ML estimates for known or invented materials (not calculations)

[ML-r²SCAN+rVV10] Na(110) on a CaTiO3(100) substrate (remark: this method failed a lab check): work of separation = 0.9 J/m²
[ML-r²SCAN+rVV10] Hg2SrMg3O6(11-2) slab (space group C2/m, monoclinic), from the bulk band edges: ionization energy = 5.2 eV
[ML-r2SCAN] Ti15Sc2Zr5Y6O52 (space group Cmcm, orthorhombic) (remark: without LO-TO splitting): highest zone-center phonon = 846 cm⁻¹
[ML-r2SCAN] NbCuS3 (space group Pnma, orthorhombic), at T = 300 K: isotopically pure lattice thermal conductivity = 7 W/(m K)
[ML-r²SCAN with hybrid band edges] a-Si0.7Hf0.3S2 on top of ML MoSe2 (remark: a learned potential made the glass; this method failed a lab check): electron barrier = 1.2 eV
[ML-r2SCAN] ordered Mg0.25Hg0.75As4 (space group P1, triclinic): hole mass = 0.6 m_e
[ML-r²SCAN+rVV10 with HSE06 band edges] ML WSSe (Se side down) on a Ta(110) electrode (remark: this method failed a lab check): electron barrier = 0.9 eV
[ML-r²SCAN with HSE06's shift] non-crystalline 57.5Ta2O5–42.5SrO (mol%) (remark: a learned potential made the glass; this method failed a lab check): predicted Tauc gap = 4.8 eV
[ML-r²SCAN with HSE06's shift] non-crystalline 47.3GeO2–40.9MgO–7.5K2O–4.3WO3 (mol%) (remark: a learned potential made the glass; this method failed a lab check): predicted Tauc gap = 4.4 eV
[an ML model of a dielectric-dependent hybrid + spin-orbit coupling] interface of β-AlGaO3 with β-(InxGa1−x)2O3 (x = 0.125) on β-AlIn0.5Ga0.5O3(−201) (remark: this method failed a lab check): hole barrier from the first layer into the second = -0.2 eV
[ML-HSE06] BeLiSb (space group F-43m, cubic), Ti incorporated on the Sb sublattice (remark: further charges may be stable): transition level above valence band (+1/0) = 0.1 eV
[ML-r²SCAN+U] VFeZnO4(010) slab (space group C2/m, monoclinic): ionization energy = 4.7 eV